Approximate values from a learned model.

With ML-r2SCAN, we obtain for Ga2Pt9Mg [P4/mmm] a highest plasma frequency of 4.8 eV.